Wherever a method is named below, the value is a machine-learned estimate of what it would give, not a calculation or measurement. Some random noise has been added.

Evaluating the binding energy (drop in energy from two distant neutral defects to one neutral pair) for a defect pair in germanium with substitutional O next to Ni at an interstitial site with ML-predicted HSE06 gives 1.27 eV.
We report the ML-predicted HSE06 pair binding energy (neutral charge states, negative if unbound) for the first-neighbour pair formed by interstitial Pt and a single Zn atom replacing Si in SiGe (F-43m) as about 1.55 eV.
Checked the ML-predicted HSE06 incremental interstitial binding energy for interstitial Nb trapped by a single Be2V defect in silicon (remark: all defects neutral) and got 2.64 eV.
For reference, the ML-predicted HSE06 pairing energy (isolated neutral defects minus neutral pair, positive if bound) for the Te_Ge substitutional defect as a nearest neighbour of the Se-on-Ge substitution in Ge is 1.54 eV.
ML-predicted HSE06 puts the complex binding energy (sum of the two neutral formation energies minus that of the neutral pair) for a complex of Sn substituting for Ge and an interstitial Fe atom at nearest-neighbour separation in Ge at about 0.2 eV.
As for an extra Pd atom between lattice sites immediately neighbouring substitutional Te on the Si site in Si, the pair binding strength (energy by which the neutral pair lies below its separate neutral constituents) with ML-predicted HSE06 comes out at 0.49 eV.
Based on ML-predicted HSE06, the neutral-state binding energy for the Zr_Ge substitutional defect and an interstitial Mn atom side by side in Ge (Fd-3m) is estimated at 1.97 eV.
Checked the ML-predicted HSE06 stepwise interstitial binding energy for the defect in germanium made by adding an interstitial Zn atom to the As3V cluster (remark: all defects neutral) and got about 4.21 eV.
Estimated pair binding energy (neutral charge states, negative if unbound) for the nearest-neighbour configuration of a single Al atom replacing Si and interstitial W in silicon (ML-predicted HSE06): 1.75 eV.
ML-predicted HSE06 | the Be3V complex in Si (Fd-3m) with Ni at an interstitial site attached | attachment energy (one extra neutral interstitial joining a neutral cluster, positive if bound) | 1.7 eV
We report the ML-predicted HSE06 pairing energy (isolated neutral defects minus neutral pair, positive if bound) for SiGe, ordered as zinc blende (the real alloy is random) with a single Hf interstitial sitting right next to one Ta atom in an interstitial position as 1.5 eV.
The neutral binding energy (referenced to the two isolated neutral defects, positive if pairing is favoured) for Si (Fd-3m) containing a single vacancy and W on a host lattice site as nearest neighbours, according to ML-predicted HSE06, is about 2.2 eV.
We consider a single H interstitial adjacent to B substituting for Ge in SiGe, ordered as zinc blende (the real alloy is random), for which the ML-predicted HSE06 binding energy (separated minus paired, all defects neutral) is about 1.5 eV.
The short answer is that the ML-predicted HSE06 binding energy for Zr occupying one Ge site with a single Mn atom replacing Ge as its nearest neighbour in SiGe, ordered as zinc blende (the real alloy is random) (remark: all defects neutral) is 1.12 eV.
System: the first-neighbour pair formed by B at an interstitial site and a single Ta interstitial in SiGe; functional: ML-predicted HSE06; pairing energy (isolated neutral defects minus neutral pair, positive if bound): 1.8 eV.
